Crystal  Space group  Functional  Square of the largest thickness-shear coupling factor k [%]
LuAl₄Se₃S₃  R3, rhombohedral  ML-r2SCAN+rVV10 and r2SCAN  1.6